Estimates for ideal, clean interfaces

ML-estimated r²SCAN+rVV10 gives ThGe(100) (Fm-3m)/SrMg(110) (Pm-3m) a work of separation of 1.4 J/m². ML-estimated r²SCAN+rVV10 gives an iridium(001)/Pt-terminated delafossite-structured PtCoO2(0001) stack (remark: this method has passed no lab check, and failed one on pairs that react) a work of separation of 5.9 J/m². ML-estimated r²SCAN+rVV10 gives dirhodium phosphide (111) (Fm-3m)/strontium telluride (100) (Fm-3m) (remark: this method failed a lab check: work of separation) a work of separation of 1.1 J/m². ML-estimated r²SCAN+rVV10 predicts that Fm-3m ScSe(100) on C2221 Y3TaO7(010) (remark: this method failed a lab check: work of separation) has a work of separation of 0.9 J/m². ML-estimated r²SCAN+rVV10 gives scandium antimonide (100) (Fm-3m)/tricalcium tungstate (001) (P2_1/c) (remark: this method failed a lab check: work of separation) a work of separation of 1.1 J/m². ML-estimated r²SCAN+rVV10 predicts that Pnma PbCl2(101) on Fm-3m MgO(100) has a work of separation of 0.4 J/m². ML-estimated r²SCAN+rVV10 gives a silver(111)/C49-structured hafnium disilicide (111) stack (remark: this method has passed no lab check, and failed one on pairs that react) a work of separation of 2 J/m². ML-estimated r²SCAN+rVV10 predicts that Re(0001) on MoB(110) (α-MoB structure) (remark: this method has passed no lab check, and failed one on pairs that react) has a work of separation of 4.6 J/m².